Machine-learned estimates follow: all values approximate what the named method would give, and none is a calculation or measurement. Some random noise has been added.

System: an interface between AuGa and Ge(110) containing a single N interstitial (remark: an idealized interface); functional: ML-predicted DFT (r2SCAN); minimum segregation energy (interface minus semiconductor interior, at the most favourable site): -2.4 eV.
In ML-predicted DFT (r2SCAN), the segregation energy per atom (most stable interface position minus a position inside the semiconductor) associated with one Mn atom in an interstitial position placed at the NiSi-on-Ge(110) interface (remark: an idealized interface) is about -2.4 eV.
Property: best-site segregation energy (interface minus semiconductor interior); system: the As_Si substitutional defect at the junction of La5Si3 and SiGe(100) (remark: an idealized interface); ML-predicted DFT (r2SCAN) value: -1.65 eV.
Within the ML-predicted DFT (r2SCAN) approximation, the segregation energy (minimum dopant energy over interface sites minus its energy within the semiconductor) for a single Cu interstitial located at the Si(100)/TiO2 boundary (remark: an idealized interface; a learned potential made the glass) takes the value 0.27 eV.
For an interstitial Mn atom where NbGe2 meets Si(100) (remark: an idealized interface), we find the ML-predicted DFT (r2SCAN) segregation energy (negative when the best interface site is more stable than a site inside the semiconductor) to be -2.37 eV.
